Calculated results with some random noise added

approximate HSE06 predicts that a complex of a F_O substitution and substitutional Si on the Hf sublattice in polar orthorhombic HfO2 has a binding energy evaluated at the host's own trapped hole's level of 0.13 eV.